ML estimates (not calculations):

According to ML-r²SCAN, Y in Co at 450 K has a Gibbs energy of GB segregation of -1.52 eV.

At the ML-r²SCAN level, Te in Al at 900 K shows a Gibbs energy of GB segregation of -1.07 eV.

According to ML-r²SCAN, the Ni(Ge) alloy at 500 K has a Gibbs energy of GB segregation of -0.38 eV.

According to ML-r²SCAN, the Ni(Ge) alloy at 400 K has a Gibbs energy of GB segregation of -0.39 eV.